Estimated by a model fitted to DFT

With ML-HSE06, we obtain for N migration by the interstitial mechanism in HfO2 (P21/c) (monoclinic, charge -3) a rate-limiting migration barrier of 2.33 eV.
Calculations on the nearest-neighbour pair of one Sc atom in place of a host Si atom and substitutional Ta on the C site in 4H-SiC with ML-estimated HSE06 yield a binding energy with the Fermi level at mid-gap of 0.9 eV.